Surrogate-model predictions

crystal; symmetry; system; method; result
monoclinic ZrO2; -; Cl on the O site next to substitutional Mo on the Zr sublattice; ML-predicted HSE06; fixed-charge binding energy for Cl_O(0) + Mo_Zr(-1) → Cl_O–Mo_Zr(-1) 0.78 eV
wurtzite GaN; P63mc; complex of Al on the Ga site and Ti at a Ga site; estimated HSE06; binding energy (positive if they attract) (between neutral defects) 0.01 eV